Estimates, from a fitted model

# ML-estimated Poisson's ratio
Ba4ZnRe2O12 (barium zinc rhenium oxide), 0.31
O3H7N9B, 0.31
Ti2IrO (titanium iridium oxide) [P63/mmc, no. 194], 0.31
Co0.87Os0.13Si (cobalt osmium silicide) [P213, no. 198], 0.28
Ti0.6Ga0.4 [P63/mmc], 0.25
CaNi(MoO4)2, 0.32
Co-Pd-Zn compound Co4.4Pd0.6Zn8, 0.31
Mn2GePtO5, 0.34
Ni5Bi2, 0.34
TeH6NO6, 0.31
Hf3Ga0.85Ba0.15C2 (hafnium gallium barium carbide), 0.20
SrSm2Bi2O7 (strontium samarium bismuth oxide), 0.28
CaTm2Al2O7 (calcium thulium aluminum oxide), 0.24
AlRh2O2 (aluminum rhodium oxide), 0.32
Hf0.1Ta1.9C0.985 (hafnium tantalum carbide), 0.26
Rb3As11H9N3, 0.27
SrRe2H2O9, 0.28
Tb2Cs6ClF15, 0.31
Ta0.03Nb0.97C0.964 (tantalum niobium carbide), 0.22
TaMoTe (tantalum molybdenum telluride), 0.29
Nb4HfCN4, 0.26
Nb3W2C2N3 [Fm-3m, no. 225], 0.24
HfGa2O5, 0.31
CrPt4S7 (chromium platinum sulfide), 0.27
Sn2CS [P63/mmc, no. 194], 0.30
Ru-Pd compound RuPd, 0.30
Ta-Ag-V compound TaAgV, 0.33
Mn2CuB2 (manganese copper boride), 0.24
Gd-Ni-Ga compound GdNiGa3, 0.28
Lu-Pb compound LuPb, 0.29
K3ReO5 (potassium rhenium oxide), 0.30
O7F6CoN4, 0.27